1. Sb2TeSe2(0001) deposited on In4Te3(010): ML-r2SCAN+rVV10 (remark: this method failed a lab check) work of separation W_sep 0.22 J/m2
2. NbSb2(001) deposited on IrP3(110), lattice match 2: ML-r2SCAN+rVV10 (remark: this method failed a lab check) work of separation W_sep 2.73 J/m2
3. Na(110) deposited on MgWO4(010): ML-r2SCAN+rVV10 (remark: this method failed a lab check) work of separation W_sep 0.61 J/m2
4. Fe(110) deposited on BaSn2O5(100) (Pnma): ML-r2SCAN+rVV10 (remark: this method failed a lab check) work of separation W_sep 1.20 J/m2
5. Mn2Au(001) deposited on Ti2C(100): ML-r2SCAN+rVV10 (remark: this method failed a lab check) work of separation W_sep 3.15 J/m2
6. SnO2(110) deposited on PbF2(111): ML-r2SCAN+rVV10 (remark: this method failed a lab check) work of separation W_sep 1.30 J/m2
7. Hf5Si3(10-11) deposited on Li2O(111): ML-r2SCAN+rVV10 (remark: this method failed a lab check) work of separation W_sep 1.13 J/m2
8. P-3m1 CaMg2Bi2(10-11) on Pm-3m TiRu(110): ML-r2SCAN+rVV10 (remark: this method failed a lab check) work of separation W_sep 1.86 J/m2
9. Si3Ge(110) [diamond structure (100)] deposited on Si(111): ML-r2SCAN+rVV10 (remark: this method failed a lab check) work of separation W_sep 2.65 J/m2
10. Y5Ge3(10-10) deposited on B4C(010): ML-r2SCAN+rVV10 (remark: this method failed a lab check) work of separation W_sep 3.65 J/m2
11. F-43m GaP(110) on R-3m Y2C(0001): ML-r2SCAN+rVV10 (remark: this method failed a lab check) work of separation W_sep 2.35 J/m2
12. Pmn21 Cu2MgSiSe4(110) on Pnma Co2Si(100): ML-r2SCAN+rVV10 (remark: this method failed a lab check) work of separation W_sep 2.09 J/m2